C5H16CdCl2O9N2 (P-1) was studied in ML-r2SCAN, where its r2SCAN-calculated gap in the absence of spin-orbit effects equals 5.03 eV.
Li2SrHfH8 (I-4, no. 82) was studied in ML-r2SCAN, where its r2SCAN-calculated gap in the absence of spin-orbit effects equals 2.71 eV.
Within ML-r2SCAN, Al3CuSn2B30As20P16 (I-4) is found to have a r2SCAN-calculated gap in the absence of spin-orbit effects of 0.66 eV.
Within ML-r2SCAN, IrWSb4C6O6F26 (P1, no. 1) is found to have a r2SCAN-calculated gap in the absence of spin-orbit effects of 1.31 eV.
Within ML-r2SCAN, C12H10Cl2IrNaO5 (P-1, no. 2) is found to have a r2SCAN-calculated gap in the absence of spin-orbit effects of 2.59 eV.
Within ML-r2SCAN, Mn(NH2)2F2 (P-421c) is found to have a r2SCAN-calculated gap in the absence of spin-orbit effects of 1.95 eV.
Pb3Se2Cl2 (Pnma, no. 62) was studied in ML-r2SCAN, where its r2SCAN-calculated gap in the absence of spin-orbit effects equals 1.95 eV.
FeTeS (Pmn2_1, no. 31) was studied in ML-r2SCAN, where its r2SCAN-calculated gap in the absence of spin-orbit effects equals 0.50 eV.
LiAc2HSe3 (Immm, no. 71) was studied in ML-r2SCAN, where its r2SCAN-calculated gap in the absence of spin-orbit effects equals 1.72 eV.
RbPbYCl6 (Pnnm, no. 58) was studied in ML-r2SCAN, where its r2SCAN-calculated gap in the absence of spin-orbit effects equals 4.82 eV.
Within ML-r2SCAN, O8H12BiCu2I5N4 (P-1, no. 2) is found to have a r2SCAN-calculated gap in the absence of spin-orbit effects of 1.12 eV.
Within ML-r2SCAN, BaNaW2O5F7 (P2_1/c, no. 14) is found to have a r2SCAN-calculated gap in the absence of spin-orbit effects of 3.95 eV.